# ML estimates for materials that may not exist

ML-HSE06 + spin-orbit coupling run on GaSb/In0.25Al0.75As0.1875Sb0.8125 on AlSb(001) (remark: this method failed a lab check) finished: conduction band offset ΔE_c (positive if lower in GaSb) = 0.52 eV
ML-GW (G0W0 from HSE06) run on tetragonal AuHg2BSe4 (I-4, no. 82) finished: predicted electronic band gap = 0.35 eV
ML-DFT (r2SCAN) run on largely disordered IrMg on amorphous HfO2 with 7 O/nm² between them (remark: a learned potential made the glass) finished: unrelaxed W_sep = 4.06 J/m²
ML-DFT (r2SCAN) run on amorphous (SnO2)0.444(In2O3)0.167(GeO2)0.321(Y2O3)0.068 (remark: a learned potential made the glass) finished: ε(0) = 13.9